Machine-learning estimates for real and hypothetical materials (not calculations).

| compound | space group | case | theory | remark | ionization potential [eV] |
|---|---|---|---|---|---|
| In4Mg3N6 | P-42m | (001) facet, from the bulk band edges | ML-DFT-r2SCAN | - | 4.4 |
| Sc2SnTe4 | C2/m | (40-1) surface, from the bulk band edges | ML-DFT-HSE06 | - | 4.8 |
| NiBa2C6O6N6 | R-3 | (0001) facet, from the bulk band edges | ML-DFT-HSE06 | - | 6.1 |
| Ra4Ge2Se7O | P21/m | (011) surface, from the bulk band edges | ML-r2SCAN+rVV10 | - | 4.8 |
| CaZn8Fe5O17 | P-3m1 | (10-10) surface, from the bulk band edges | ML-DFT-HSE06 | - | 6.1 |
| MnScGaS4 | Pnma | (301) surface, from the bulk band edges | ML-DFT-HSE06 | - | 6.5 |
| Bi3WSe7 | P21 | (010) surface, from the bulk band edges | ML-DFT-HSE06 | - | 5.3 |
| CrAl15Zn8O32 | R-3m | (01-12) facet, from the bulk band edges | ML-DFT-HSE06 | - | 7.3 |
| V3CsO8 | P21/m | (10-1) facet, from the bulk band edges | ML-r2SCAN+rVV10 | - | 7.4 |
| VCaO3F | Cc | (22-1) facet, from the bulk band edges | ML-DFT-HSE06 | - | 8.6 |
| AgAl2Nd3GeSe12 | P-1 | (010) facet, from the bulk band edges | ML-r2SCAN+rVV10 | 4f levels left out | 5.5 |
| PtTeO3 | P21/m | (001) facet, from the bulk band edges | ML-DFT-HSE06 | - | 5.3 |
| C4H4Li2O6 | C2 | (100) facet, from the bulk band edges | ML-DFT-r2SCAN | - | 6.6 |
| C12H19NO6 | P21 | (20-1) facet, from the bulk band edges | ML-DFT-r2SCAN | - | 5.9 |
| CaSiP2O8 | C2/m | (131) facet, from the bulk band edges | ML-DFT-HSE06 | - | 9.1 |
| Cd9O20P4H2 | P-1 | (010) facet, from the bulk band edges | ML-DFT-HSE06 | - | 7.7 |
| BaSO4 | I41/amd | (100) facet, from the bulk band edges | ML-DFT-r2SCAN | - | 7.4 |
| AgMg4La4Na3S12 | C2/c | (111) facet, from the bulk band edges | ML-DFT-HSE06 | - | 5.4 |
| La6Gd2O11 | P63/mmc | (0001) surface, from the bulk band edges | ML-DFT-HSE06 | - | 3.4 |
| ZrCaSrO4 | P21/m | (10-2) facet, from the bulk band edges | ML-DFT-HSE06 | - | 5.3 |
| Bi2Te2ClO6F | P21 | (101) surface, from the bulk band edges | ML-DFT-r2SCAN | - | 6.8 |
| Zn7K4As2P4 | P1 | (010) facet, from the bulk band edges | ML-DFT-HSE06 | - | 3.6 |
| In2FeO4 | Imma | (110) facet, from the bulk band edges | ML-DFT-HSE06 | - | 5.0 |
| Bi2OSe2 | P4/nmm | (100) facet, from the bulk band edges | ML-r2SCAN+rVV10 | - | 5.1 |